Machine-learning estimates, not calculations

Calculations on hexagonal Hf(0001) grown on hexagonal BeO(0001)A with estimated r²SCAN+rVV10 (remark: this method failed a lab check: work of separation) yield a work per unit area to separate the interface into two free surfaces of 2.22 J m-2.